Machine-learning estimates, not calculations

| compound | functional | remark | work of separation [J/m²] |
|---|---|---|---|
| cubic vanadium dihydride (111)/cubic titanium carbide (100) stack | ML-r2SCAN+rVV10 | - | 2.3 |
| tetragonal Ba2ZrO4 (001)/cubic hafnium oxide (111) stack | ML-r2SCAN+rVV10 | - | 0.6 |
| hexagonal LiPd (10-10)/cubic TiRu (100) stack | ML-r2SCAN+rVV10 | - | 3.9 |
| antiperovskite Ti3InN (110)/cubic germanium telluride (110) stack | ML-r2SCAN+rVV10 | this method failed a lab check: work of separation | 3.2 |
| P63/mmc Nb2GaC(10-10) on P42/mnm RuO2(100) | ML-r2SCAN+rVV10 | - | 2.7 |
| I41/a CaMoO4(112) on P21/c La2SiO5(100) | ML-r2SCAN+rVV10 | - | 1.2 |
| L21 Co2FeSi (110)/orthorhombic scandium monogermanide (010) stack | ML-r2SCAN+rVV10 | - | 2.9 |
| orthorhombic scandium monosilicide (010)/bcc lithium (100) stack | ML-r2SCAN+rVV10 | - | 1.3 |